monolayer arsenene on Zr(0001) | ML-r²SCAN+rVV10 with HSE06 band edges (remark: this method failed a lab check) | n-type Schottky barrier height: 1.12 eV
1L WSe₂/IrTe₂ interface | ML-r²SCAN+rVV10 with HSE06 band edges (remark: this method failed a lab check) | n-type Schottky barrier height: 1.24 eV
1L GaSe/ZrC(100) interface | ML-r²SCAN+rVV10 with HSE06 band edges (remark: this method failed a lab check) | n-type Schottky barrier height: 0.51 eV
1L GeS/Al(110) interface | ML-r²SCAN+rVV10 with HSE06 band edges (remark: this method failed a lab check) | n-type Schottky barrier height: 0.88 eV
1L ZrSe₂/Ca₂N interface | ML-r²SCAN+rVV10 with HSE06 band edges (remark: this method failed a lab check) | n-type Schottky barrier height: 0.14 eV
1L PdSe₂/Sb(01-12) interface | ML-r²SCAN+rVV10 with HSE06 band edges (remark: this method failed a lab check) | n-type Schottky barrier height: 0.74 eV
1L TiS₃/Al(100) interface | ML-r²SCAN+rVV10 with HSE06 band edges (remark: this method failed a lab check) | n-type Schottky barrier height: 0.10 eV
monolayer PtTe2 on As(0001) | ML-r²SCAN+rVV10 with HSE06 band edges (remark: this method failed a lab check) | n-type Schottky barrier height: 0.44 eV
1L MoS₂/Pd(100) interface | ML-r²SCAN+rVV10 with HSE06 band edges (remark: this method failed a lab check) | n-type Schottky barrier height: 0.94 eV
1L h-BN/Ag(111) interface | ML-r²SCAN+rVV10 with HSE06 band edges (remark: this method failed a lab check) | n-type Schottky barrier height: 2.67 eV
1L PtS₂/NiSi₂(110) interface | ML-r²SCAN+rVV10 with HSE06 band edges (remark: this method failed a lab check) | n-type Schottky barrier height: 0.90 eV
1L WS₂/ZrSiTe interface | ML-r²SCAN+rVV10 with HSE06 band edges (remark: this method failed a lab check) | n-type Schottky barrier height: 1.14 eV
1L SnS₂/VN(100) interface | ML-r²SCAN+rVV10 with HSE06 band edges (remark: this method failed a lab check) | n-type Schottky barrier height: 0.14 eV
1L GeS/VS₂ interface | ML-r²SCAN+rVV10 with HSE06 band edges (remark: this method failed a lab check) | n-type Schottky barrier height: 2.09 eV
monolayer ZrNCl on AuIn2(111) | ML-r²SCAN+rVV10 with HSE06 band edges (remark: this method failed a lab check) | n-type Schottky barrier height: 0.16 eV
1L MoSe₂/Cu(110) interface | ML-r²SCAN+rVV10 with HSE06 band edges (remark: this method failed a lab check) | n-type Schottky barrier height: 0.59 eV
1L MoSSe (S side down)/Al(111) interface | ML-r²SCAN+rVV10 with HSE06 band edges (remark: this method failed a lab check) | n-type Schottky barrier height: 0.28 eV
monolayer WSi2N4 on Td-MoTe2 | ML-r²SCAN+rVV10 with HSE06 band edges (remark: this method failed a lab check) | n-type Schottky barrier height: 1.68 eV
1L GeSe/Cr(100) interface | ML-r²SCAN+rVV10 with HSE06 band edges (remark: this method failed a lab check) | n-type Schottky barrier height: 0.99 eV
1L ZrNCl/Td-WTe₂ interface | ML-r²SCAN+rVV10 with HSE06 band edges (remark: this method failed a lab check) | n-type Schottky barrier height: 0.21 eV
1L PtSe₂/Tl(0001) interface | ML-r²SCAN+rVV10 with HSE06 band edges (remark: this method failed a lab check) | n-type Schottky barrier height: 0.59 eV
1L Bi₂Te₃/IrO₂(110) interface | ML-r²SCAN+rVV10 with HSE06 band edges (remark: this method failed a lab check) | n-type Schottky barrier height: -0.32 eV
monolayer WSSe (S side down) on Au(100) | ML-r²SCAN+rVV10 with HSE06 band edges (remark: this method failed a lab check) | n-type Schottky barrier height: 0.66 eV
1L MoSSe (S side down)/In(101) interface | ML-r²SCAN+rVV10 with HSE06 band edges (remark: this method failed a lab check) | n-type Schottky barrier height: 0.18 eV